YSbS4 (space group P2_1/c, no. 14) was studied in ML-r2SCAN+rVV10, where its Debye temperature equals 259 K.